Surrogate-model predictions

- rhombohedral IrF₃(101̄4)/cubic Rb₂PtCl₆(110): ML-predicted r²SCAN+rVV10 separation work 1.01 J/m²
- hexagonal TaSi₂(0001)/hexagonal Co(0001): ML-predicted r²SCAN+rVV10 separation work 4.53 J/m²
- Cmcm HfGe2(010) on Pnma TiSi(001): ML-predicted r²SCAN+rVV10 separation work 2.75 J/m²
- P6/mmm NbB2(10-11) on Fm-3m HfO2(110): ML-predicted r²SCAN+rVV10 (remark: this method failed a lab check: work of separation) separation work 1.55 J/m²
- tetragonal Ga₂AsP(100) [zincblende (110)]/rock-salt KF(100): ML-predicted r²SCAN+rVV10 separation work 0.24 J/m²
- tetragonal Sn(110)/spinel MgSc₂S₄(110): ML-predicted r²SCAN+rVV10 (remark: this method failed a lab check: work of separation) separation work 0.71 J/m²
- Cr(110) on Ta2Si(112) (CuAl2 structure): ML-predicted r²SCAN+rVV10 (remark: this method has passed no lab check, and failed one on pairs that react) ideal work of separation (W_sep) 4.09 J/m²
- tetragonal Ti₅Si₄(001)/orthorhombic SrCaGe(100): ML-predicted r²SCAN+rVV10 (remark: this method failed a lab check: work of separation) separation work 1.69 J/m²
- cubic YB₆(111)/hexagonal Pt₂Si₃(0001): ML-predicted r²SCAN+rVV10 separation work 2.06 J/m²
- R-3m RbDyS2(0001) on R-3m CaCN2(01-12): ML-predicted r²SCAN+rVV10 separation work 0.18 J/m²
- I4/mmm SrGa4(103) on Fddd TiGe2(010): ML-predicted r²SCAN+rVV10 separation work 1.58 J/m²
- Be(0001) bonded to Ta-terminated tungsten carbide-type TaN(101̄1): ML-predicted r²SCAN+rVV10 (remark: this method has passed no lab check, and failed one on pairs that react) ideal work of separation (W_sep) 4 J/m²
- Fm-3m HfC(100) on I4/mmm Ba2SnO4(001): ML-predicted r²SCAN+rVV10 (remark: this method failed a lab check: work of separation) separation work 0.64 J/m²
- tetragonal WSi₂(110)/SiC(110) [F4̄3m]: ML-predicted r²SCAN+rVV10 (remark: this method failed a lab check: work of separation) separation work 3.02 J/m²
- hexagonal Hf(0001)/hexagonal Ru(101̄0): ML-predicted r²SCAN+rVV10 separation work 5.95 J/m²
- P63/mcm Ti5Si3(10-11) on Cmcm DyCl3(010): ML-predicted r²SCAN+rVV10 (remark: this method failed a lab check: work of separation) separation work 1.31 J/m²
- Na(110) bonded to Al-terminated Ti₂AlN(0001): ML-predicted r²SCAN+rVV10 (remark: this method has passed no lab check, and failed one on pairs that react) ideal work of separation (W_sep) 0.92 J/m²
- rutile IrO₂(110)/B1 NaI(100): ML-predicted r²SCAN+rVV10 (remark: this method failed a lab check: work of separation) separation work 0.85 J/m²
- hexagonal ScB₂(112̄0)/tetragonal Y₂BiO₂(001): ML-predicted r²SCAN+rVV10 separation work 2.24 J/m²
- Pm-3m NbIr3(110) on Fd-3m LuIr2(110): ML-predicted r²SCAN+rVV10 separation work 5.75 J/m²
- C40 TaGe₂(0001)/trigonal CaCd₂P₂(0001): ML-predicted r²SCAN+rVV10 (remark: this method failed a lab check: work of separation) separation work 1.33 J/m²
- tetragonal Co₂B(101)/CaFe2O4-type SrIn₂O₄(001): ML-predicted r²SCAN+rVV10 (remark: this method failed a lab check: work of separation) separation work 1.58 J/m²
- Cmcm ScGe(001) on Pm-3m MgPd(111): ML-predicted r²SCAN+rVV10 separation work 2.67 J/m²
- tetragonal Cu₂CdSiTe₄(001)/cubic HfPdSn(100): ML-predicted r²SCAN+rVV10 separation work 1.7 J/m²